A fitted model's guesses for materials that may not exist

ML-DFT-r2SCAN gives AuGe₂Ir₄Mg in Fm3̄m an energy of formation of -0.1 eV per atom. ML-DFT-r2SCAN predicts that a (010)-oriented surface of AlSbSe₄ in I222 (from the bulk band edges) has an ionization potential of 6.1 eV.